Wherever a method is named below, the value is a machine-learned estimate of what it would give, not a calculation or measurement. Some random noise has been added.

The table lists the estimated r2SCAN work of separation for the Ru(0001)/spinel-type MgGa2O4(001) boundary decorated with 13.0 atoms of F per square nanometre (remark: not checked against measurements) as about 0.2 J/m2.
If estimated r2SCAN is used for one Ti atom in an interstitial position at the interface between RhSi and SiGe(001) (remark: an idealized interface), the resulting segregation energy (energy change on moving the dopant from inside the semiconductor to its most stable interface site) is about -3.1 eV.
Evaluating the binding energy (neutral pair relative to its separate neutral parts, positive if bound) for a pair of adjacent defects in SiGe (F-43m) comprising Ag on the Ge sublattice and an extra Li atom between lattice sites with estimated HSE06 gives 1.36 eV.
Turning to the Hf interstitial and one Se atom in place of a host C atom side by side in 4H-SiC, the estimated HSE06 defect binding energy (pair and separate parts all uncharged, positive means bound) amounts to -0.16 eV.
With the estimated r2SCAN functional, the relaxed work of separation (impurity left on the energetically preferred surface) for Pd(001) on rutile-type TiO2(110) with 11.8 atoms/nm² of Cl between them (remark: not checked against measurements) works out to 0.3 J/m2.
For a single P2As2V defect in silicon, the total binding energy (neutral cluster relative to all its separate neutral parts, positive if bound) at the estimated HSE06 level of theory is 7.01 eV.
We report the estimated HSE06 sequential binding energy (energy with which the preformed neutral cluster holds one further neutral interstitial) for the defect in Ge (Fd-3m) made by adding interstitial W to a vacant site bordered by two Se in substitutional positions as 2.34 eV.
In estimated r2SCAN, the energy of segregation (dopant at the optimal interface site minus dopant in the semiconductor) associated with substitutional P on the Si site at the junction of Nb3Ge (A15) and Si(001) (remark: an idealized interface) is -0.9 eV.
